Estimates for ideal, clean interfaces

## Al3Sc(111)/WSi2(110) stack
ML-estimated r2SCAN+rVV10 results
remark: this method has passed no lab check, and failed one on pairs that react
work of separation: 2.96 J/m²

## P63/mmc BN(0001) on Fm-3m CdF2(110)
ML-estimated r2SCAN+rVV10 results
work of separation: 0.35 J/m²

## orthorhombic NiSi(001)/tetragonal MoO2(001) interface
ML-estimated r2SCAN+rVV10 results
work of separation: 2.47 J/m²

## tetragonal Y2Ge2O7(001)/cubic Rb2PtCl6(100) interface
ML-estimated r2SCAN+rVV10 results
work of separation: 0.62 J/m²

## γ-Ni(110)/body-centered cubic K(111) interface
ML-estimated r2SCAN+rVV10 results
work of separation: 1.18 J/m²

## face-centered cubic Pb(100)/hexagonal Ru(10-10) interface
ML-estimated r2SCAN+rVV10 results
work of separation: 2.74 J/m²

## cubic LaPb3(110)/cubic NbRuSb(110) interface
ML-estimated r2SCAN+rVV10 results
remark: this method failed a lab check: work of separation
work of separation: 1.87 J/m²

## B1 NdS(100)/rhombohedral NiS(11-20) interface
ML-estimated r2SCAN+rVV10 results
work of separation: 1.88 J/m²

## tetragonal InGaP2(100) [zincblende (110)]/cubic Li2S(110) interface
ML-estimated r2SCAN+rVV10 results
work of separation: 1.22 J/m²

## antifluorite Rh2P(100)/cubic ZrRh3(100) interface
ML-estimated r2SCAN+rVV10 results
work of separation: 5.55 J/m²

## hexagonal VP(10-10)/tetragonal Nb5Se4(110) interface
ML-estimated r2SCAN+rVV10 results
work of separation: 1.12 J/m²

## cubic ScAs(100)/trigonal Ce2N2Se(01-11) interface
ML-estimated r2SCAN+rVV10 results
remark: this method failed a lab check: work of separation
work of separation: 1.55 J/m²

## cubic ScPd3(111)/hexagonal Cd(0001) interface
ML-estimated r2SCAN+rVV10 results
work of separation: 2.33 J/m²

## Pbcn FeAl3Si2(001) on I4/mcm Ta2Ni(110)
ML-estimated r2SCAN+rVV10 results
work of separation: 4.67 J/m²

## C2/m Pt3Si(110) on Pm-3m FeRh(100)
ML-estimated r2SCAN+rVV10 results
work of separation: 4.33 J/m²

## cubic NiAl(110)/tetragonal BaSe3(100) interface
ML-estimated r2SCAN+rVV10 results
remark: this method failed a lab check: work of separation
work of separation: 1.7 J/m²

## fcc Cu(100)/cubic LaAlO3(100) interface
ML-estimated r2SCAN+rVV10 results
remark: this method failed a lab check: work of separation
work of separation: 1.31 J/m²

## half-Heusler TmNiSb(100)/cuprite Cu2O(110) interface
ML-estimated r2SCAN+rVV10 results
work of separation: 2.36 J/m²

## cubic Ca3BiN(110)/anti-K2NiF4-type Ca4Bi2O(001) interface
ML-estimated r2SCAN+rVV10 results
work of separation: 0.58 J/m²

## Fm-3m NaCl(100) on C2/c Bi2Ti4O11(100)
ML-estimated r2SCAN+rVV10 results
work of separation: 0.22 J/m²

## tetragonal Ti5Se4(110)/hexagonal LiPd(10-10) interface
ML-estimated r2SCAN+rVV10 results
work of separation: 1.92 J/m²

## Pm-3m HoTl(100) on Fm-3m ErSb(100)
ML-estimated r2SCAN+rVV10 results
work of separation: 1.8 J/m²

## I4/mmm Ba3In2O6(001) on R-3m Ba3V2O8(0001)
ML-estimated r2SCAN+rVV10 results
work of separation: 0.64 J/m²

## tetragonal TaRu(110)/orthorhombic SiS2(010) interface
ML-estimated r2SCAN+rVV10 results
remark: this method failed a lab check: work of separation
work of separation: 2.27 J/m²